Machine-learning estimates, not calculations

We ran surrogate r2SCAN+rVV10 on a Fm-3m Th(100)/Pm-3m NdZn(100) stack and found that its work of separation W$_{sep}$ is 2.49 J/m^2.
When an I4/mmm Ba$_3$In$_2$O$_6$(001)/P4$_2$/ncm AuBr(001) stack is calculated with surrogate r2SCAN+rVV10, the work of separation W$_{sep}$ is 0.3 J/m^2.
We ran surrogate r2SCAN+rVV10 on a P4$_2$/mnm Ti$_2$N(210)/Fm-3m K$_2$Se(110) stack (remark: this method failed a lab check: work of separation) and found that its work of separation W$_{sep}$ is 1.1 J/m^2.
We ran surrogate r2SCAN+rVV10 on Im-3m Li(111) on Fm-3m Li2Se(111) (remark: this method failed a lab check: work of separation) and found that its work of separation W$_{sep}$ is 0.54 J/m^2.
We ran surrogate r2SCAN+rVV10 on a Cmcm YSi(111)/P4/mbm Nb$_3$Si$_2$(100) stack and found that its work of separation W$_{sep}$ is 2.84 J/m^2.
We ran surrogate r2SCAN+rVV10 on a Pm-3m UO$_3$(100)/Pnma SrSnO$_3$(010) stack and found that its work of separation W$_{sep}$ is 1.31 J/m^2.
We ran surrogate r2SCAN+rVV10 on a C2/m TaAs$_2$(20-1)/I-42d CdGeAs$_2$(110) stack (remark: this method failed a lab check: work of separation) and found that its work of separation W$_{sep}$ is 1.29 J/m^2.
We ran surrogate r2SCAN+rVV10 on a Fm-3m LiF(100)/P4$_2$/mnm SnO$_2$(101) stack and found that its work of separation W$_{sep}$ is 0.89 J/m^2.